Output of a DFT surrogate (not calculations):

According to ML-r2SCAN meta-GGA, In$_{3}$PdBa$_{2}$ in Cm, monoclinic has a formation energy of -0.61 eV/atom.
At the ML-r2SCAN+rVV10 with HSE06 band edges level, Ga on the Zn site in ordered Cd$_{0.5}$Zn$_{0.5}$Se in P$\bar{4}$m2, tetragonal (at the defect's most favorable μ limit) (remark: further charges may be stable) shows a formation energy with Fermi level in mid gap of -0.31 eV.
According to ML-r2SCAN meta-GGA, a Ca$_{3}$Nb gate on SiO$_{2}$ (remark: a learned potential made the glass) has a unrelaxed work of separation of 3.06 J/m².
According to ML-HSE06+SOC, In0.5Ga0.5As0.9375Sb0.0625/In0.75Al0.25As0.5625Sb0.4375 on AlP(001) (remark: this method failed a lab check) has an electron barrier from the first layer into the second of -0.04 eV.